A fitted model's guesses for real and hypothetical materials (not calculations):

| formula | space group | theory | volume dependence of the magnetic moment, ∂ln m/∂ln V |
|---|---|---|---|
| YCuAl2 | Cmmm | ML-r²SCAN | 0.19 |